# A fitted model's guesses for possibly hypothetical materials (not calculations)

Q: What does ML-DFT (r2SCAN) give for rhombohedral NiCeN2 (R-3m)?
A: The electronic permittivity is 13.9.

Q: What does ML-r2SCAN+U and HSE06 give for monoclinic In2SiPbF8 (C2)?
A: The electronic permittivity is 3.11.

Q: What does ML-r2SCAN and HSE06 give for Hf2N2S (P63/mmc)?
A: The electronic permittivity is 7.37.

Q: What does ML-DFT (r2SCAN) give for Mg2TeO (R3m)?
A: The electronic permittivity by r2SCAN is 4.96.

Task: estimate the ML-DFT (r2SCAN) result for monoclinic GeSb2O7 (P21/c).
Answer: electronic permittivity 4.21

Q: What does ML-HSE06, on the structure from r2SCAN+U give for orthorhombic Mn2PtO6 (Pbcn)?
A: The electronic permittivity in HSE06 is 9.2.

Q: What does ML-r2SCAN+U and HSE06 give for orthorhombic RaY2NiO5 (Immm)?
A: The electronic permittivity is 4.12.

Q: What does ML-HSE06, on the structure from r2SCAN give for orthorhombic CaLaMgNbO6 (Fmm2)?
A: The electronic permittivity in HSE06 is 4.12.

Q: What does ML-HSE06, on the structure from r2SCAN give for GdBi7IO15 (P21)?
A: The electronic permittivity in HSE06 is 5.36.

Q: What does ML-r2SCAN+U and HSE06 give for triclinic AcY2Ga2FeO9 (P-1)?
A: The electronic permittivity is 4.30.

Q: What does ML-r2SCAN+U and HSE06 give for monoclinic TiV2O6 (P2/c)?
A: The electronic permittivity is 6.64.

Q: What does ML-hybrid DFT (HSE06) give for Rb2SrZnF6 (Pnma)?
A: The electronic permittivity is 2.08.